{"compound": "TaHPo2", "space_group": "R3m", "method": "ML-r2SCAN+rVV10", "me* [m_0]": 0.4}
{"compound": "CuFe₃Pd₄", "space_group": "I4/mmm, No. 139", "method": "ML-DFT-r2SCAN", "unscreened plasma frequency [eV]": 5.8}